non-crystalline 51.9B2O3–45SiO2–3.1Al2O3 (mol%) was studied in ML-r2SCAN+rVV10 (remark: a learned potential made the glass), where its Young's modulus equals 33.9 GPa.

non-crystalline 90.1PbO–9.9La2O3 (mol%) was studied in ML-r2SCAN+rVV10 (remark: a learned potential made the glass), where its Young's modulus equals 34.1 GPa.

a-Co70Hf7Ni12Fe11 was studied in ML-DFT (r2SCAN) (remark: a learned potential made the glass; the modulus is about 15% above a fully relaxed glass's), where its Young's modulus equals 153 GPa.

non-crystalline Ga12Se88 was studied in ML-r2SCAN+rVV10 (remark: a learned potential made the glass), where its Young's modulus equals 15.3 GPa.